Q: What does ML-r2SCAN+rVV10 give for LaBN₂ (P-1)?
A: The electron effective mass is 1.5 mₑ.

Task: estimate the ML-DFT-r2SCAN result for Ba₂CeThN₄ (P-1).
Answer: electron effective mass 0.8 mₑ

Q: What does ML-DFT-r2SCAN give for La2O3 (Pbca)?
A: The electron effective mass is 1.2 mₑ.

Q: What does ML-r2SCAN+U give for Sr4LaZrCoTeO12 (Fm-3m)?
A: The electron effective mass is 2.6 mₑ.